Rough figures, taken from calculations and perturbed at random

Q: What does approximate DFT-HSE06 give for P on Si's site next to a vacancy of Si in zinc-blende SiGe in F-43m (an ordered alloy) (remark: P_Si–v_Si(-1) can rearrange into a lower defect; P_Si–v_Si(-2) can rearrange into a lower defect; P_Si–v_Si can rearrange into a lower defect)?
A: The trap level Et − Ev (2−/1−) is 0.75 eV.

Task: estimate the approximate DFT-HSE06 result for the Mg_Hf–V_O complex in baddeleyite-type HfO2.
Answer: trap level Et − Ev (1−/0) 4.6 eV

Q: What does approximate DFT-HSE06 give for the N_Si–Sn_Si complex in Si-I?
A: The trap level Et − Ev (1−/0) is 0.82 eV.

Task: estimate the approximate DFT-HSE06 result for F_O in α-BeO (remark: some electrons of F_O(-3) may be the host's own).
Answer: trap level Et − Ev (3−/1−) 9.03 eV

Q: What does approximate DFT-HSE06 give for O_N in hexagonal BN?
A: The trap level Et − Ev (1−/0) is 5.75 eV.

Task: estimate the approximate DFT-HSE06 result for Ga on Hf's site next to Ti on Hf's site in HfZrO4 in Pc (an ordered alloy).
Answer: trap level Et − Ev (1−/0) 0.96 eV

Q: What does approximate DFT-HSE06 give for the Al_La–V_O complex in A-type La2O3?
A: The trap level Et − Ev (1+/2+) is 3.78 eV.

Q: What does approximate DFT-HSE06 give for the C_O–Cu_i complex in alpha-quartz SiO2 (remark: the host may rearrange around C_O–Cu_i(-3); C_O–Cu_i(-3) may not be converged)?
A: The trap level Et − Ev (3−/1−) is 7.52 eV.

Task: estimate the approximate DFT-HSE06 result for C on O's site next to Hf on Al's site in α-Al2O3 in R-3c (remark: C_O–Hf_Al(+5) may not be converged; C_O–Hf_Al(+4) may not be converged; the host may rearrange around C_O–Hf_Al(+4); the host may rearrange around C_O–Hf_Al(+5)).
Answer: trap level Et − Ev (4+/5+) 1.1 eV

Task: estimate the approximate DFT-HSE06 result for the O_N–S_N complex in alpha-GaN.
Answer: trap level Et − Ev (0/2+) 3.09 eV

Task: estimate the approximate DFT-HSE06 result for the Zr_Y–V_Y complex in bixbyite Y2O3 (remark: the host may rearrange around Zr_Y–v_Y(+1)).
Answer: trap level Et − Ev (2−/1+) 1.44 eV

Q: What does approximate DFT-HSE06 give for the Ti_Si–O_i complex in 4H-SiC in P6_3mc, #186?
A: The trap level Et − Ev (0/1+) is 0.37 eV.

Task: estimate the approximate DFT-HSE06 result for C on S's site next to a vacancy of W in 2H-WS2 in P63/mmc.
Answer: trap level Et − Ev (2−/1−) 1.26 eV

Task: estimate the approximate DFT-HSE06 result for the Si_In–V_In complex in CuAu-type InGaAs2 (alloy with ordered site occupancy).
Answer: trap level Et − Ev (1−/0) -0.02 eV

Task: estimate the approximate DFT-HSE06 result for the S_N–S_N complex in wurtzite AlN (remark: at or just beyond a band edge in HSE06).
Answer: trap level Et − Ev (2−/1−) 6.08 eV

Task: estimate the approximate DFT-HSE06 result for the F_O–F_i complex in indium gallium zinc oxide (InGaZnO4) in P2/m, #10 (alloy with ordered site occupancy).
Answer: trap level Et − Ev (0/1+) 0.14 eV

Task: estimate the approximate DFT-HSE06 result for Al on Zr's site next to Si on Zr's site in monoclinic ZrO2 in P21/c (remark: the host may rearrange around Al_Zr–Si_Zr(+1); the host may rearrange around Al_Zr–Si_Zr(+2)).
Answer: trap level Et − Ev (1+/2+) 0.45 eV

Q: What does approximate DFT-HSE06 give for the La_Ca–O_F complex in calcium fluoride (CaF2) in Fm-3m, #225 (remark: the host may rearrange around La_Ca–O_F(+2))?
A: The trap level Et − Ev (1+/2+) is 1.77 eV.

Task: estimate the approximate DFT-HSE06 result for Ga_Mg in rock-salt MgO.
Answer: trap level Et − Ev (1−/1+) 5.8 eV

Task: estimate the approximate DFT-HSE06 result for the Ge_C–S_C complex in cubic diamond (C).
Answer: trap level Et − Ev (1+/2+) 2.95 eV

Task: estimate the approximate DFT-HSE06 result for the Be_Al–C_As complex in zinc-blende AlAs.
Answer: trap level Et − Ev (2−/1−) 0.69 eV

Q: What does approximate DFT-HSE06 give for a vacancy of Zn next to interstitial H in wurtzite ZnO in P63mc?
A: The trap level Et − Ev (1−/0) is 0.41 eV.

Task: estimate the approximate DFT-HSE06 result for Se on S's site next to a vacancy of Mo in 2H-MoS2 in P63/mmc.
Answer: trap level Et − Ev (2−/1−) 0.91 eV

Task: estimate the approximate DFT-HSE06 result for the Ge_Si–Si_N complex in β-Si3N4 (remark: Ge_Si–Si_N(+1) can rearrange into a lower defect; the host may rearrange around Ge_Si–Si_N(+1); Ge_Si–Si_N can rearrange into a lower defect).
Answer: trap level Et − Ev (1−/1+) 2.41 eV

Q: What does approximate DFT-HSE06 give for the Mo_W–H_i complex in 2H-WSe2 in P6_3/mmc, #194?
A: The trap level Et − Ev (0/1+) is 1.1 eV.

Task: estimate the approximate DFT-HSE06 result for N_O in zircon (ZrSiO4).
Answer: trap level Et − Ev (1+/2+) 1.04 eV

Q: What does approximate DFT-HSE06 give for S_O in alpha-quartz GeO2 (remark: the host may rearrange around S_O(+2))?
A: The trap level Et − Ev (1+/2+) is 1.79 eV.

Q: What does approximate DFT-HSE06 give for O on As's site next to O on As's site in zinc-blende GaAs in F-43m (remark: the host may rearrange around O_As–O_As(0))?
A: The trap level Et − Ev (0/2+) is 0.06 eV.

Task: estimate the approximate DFT-HSE06 result for the V_Ge–F_i complex in diamond-cubic Ge in Fd-3m, #227.
Answer: trap level Et − Ev (0/1+) 0.71 eV

Task: estimate the approximate DFT-HSE06 result for O_i in monoclinic Ga2O3.
Answer: trap level Et − Ev (2−/0) 3.24 eV

Q: What does approximate DFT-HSE06 give for Si on In's site next to Zn on In's site in bixbyite In2O3 in Ia-3 (remark: the host may rearrange around Si_In–Zn_In(+2))?
A: The trap level Et − Ev (1+/2+) is 0.19 eV.